Approximate values: calculated results with some random noise added.

The approximate r2SCAN result for the segregation energy (from the interior of Si) of the Si₀.₅Ge₀.₅/Si(110) heterostructure with an interfacial Ge or Si atom replaced by Pb (1.19×10¹⁴ atoms/cm²) (remark: the alloy is an ordered stand-in) is -0.04 eV.
For the segregation energy (from the interior of Ge) for the H interstitial at the interface between the Ge layer and the underlying Si₀.₂₅Ge₀.₇₅(001) (1.59×10¹⁴ atoms/cm²) (remark: the alloy is an ordered stand-in), the approximate HSE06 value is -0.04 eV.
If you need the segregation energy (from the interior of GaAs) for the GaAs/Ge(001) interface containing Cu interstitials (0.78×10¹⁴ atoms/cm²) (remark: another sort of site lies lower), approximate r2SCAN gives about -0.31 eV.
[approximate r2SCAN] The segregation energy (from the interior of In0.5Al0.5As) for phosphorus substituted for arsenic at the interface of In₀.₅Al₀.₅As grown on In₀.₅Ga₀.₅As(001) (0.72×10¹⁴ atoms/cm²) is about -0.01 eV.
